Estimated by a model fitted to DFT

{"formula": "Pt2Ge3(100)/TaB(001) interface", "xc": "estimated r2SCAN+rVV10", "work of interfacial separation [J m⁻²]": 3.8}
{"formula": "Os(0001)/Si-terminated W5Si3(110) (W5Si3 structure) interface", "xc": "estimated r2SCAN+rVV10", "remark": "this method has passed no lab check, and failed one on pairs that react", "work of separation (WoS) [J m⁻²]": 4.2}
{"formula": "CoPt(101)/Lu(0001) interface", "xc": "estimated r2SCAN+rVV10", "work of interfacial separation [J m⁻²]": 4.3}
{"formula": "Be(0001)/CuCrO2(11-20) interface", "xc": "estimated r2SCAN+rVV10", "remark": "this method failed a lab check: work of separation", "work of interfacial separation [J m⁻²]": 1.8}
{"formula": "Zr(0001)/HfO2(110) (polar orthorhombic hafnia structure) interface", "xc": "estimated r2SCAN+rVV10", "remark": "this method failed a lab check: a work of adhesion's change between two substrates", "work of separation (WoS) [J m⁻²]": 2.4}
{"formula": "Sc2C(0001)/LiGa(111) interface", "xc": "estimated r2SCAN+rVV10", "work of interfacial separation [J m⁻²]": 1.6}
{"formula": "ScAl3(110)/Ta2C(01-11) interface", "xc": "estimated r2SCAN+rVV10", "work of interfacial separation [J m⁻²]": 3.4}
{"formula": "I4/m Nb4N5(100) on I41/amd MoB(001)", "xc": "estimated r2SCAN+rVV10", "work of interfacial separation [J m⁻²]": 2.7}
{"formula": "LaZn(111)/Os(10-10) interface", "xc": "estimated r2SCAN+rVV10", "work of interfacial separation [J m⁻²]": 3.8}
{"formula": "In(001)/CoPt(101) interface", "xc": "estimated r2SCAN+rVV10", "work of interfacial separation [J m⁻²]": 2.4}
{"formula": "P2/c MgWO4(010) on I41/amd BaCu2O2(100)", "xc": "estimated r2SCAN+rVV10", "work of interfacial separation [J m⁻²]": 0.6}
{"formula": "ZrSi(010)/ZrMo2(100) interface", "xc": "estimated r2SCAN+rVV10", "work of interfacial separation [J m⁻²]": 4.2}
{"formula": "Ti3Al(0001)/BaAg5(0001) interface", "xc": "estimated r2SCAN+rVV10", "work of interfacial separation [J m⁻²]": 2.9}
{"formula": "MoC(10-11)/TmTl(110) interface", "xc": "estimated r2SCAN+rVV10", "work of interfacial separation [J m⁻²]": 3}
{"formula": "Ni(001)/Si3N4(0001) (α-silicon nitride structure) interface", "xc": "estimated r2SCAN+rVV10", "remark": "this method failed its lab check", "work of separation (WoS) [J m⁻²]": 3}
{"formula": "Os(10-11)/PtCoO2(0001) interface", "xc": "estimated r2SCAN+rVV10", "work of interfacial separation [J m⁻²]": 6.7}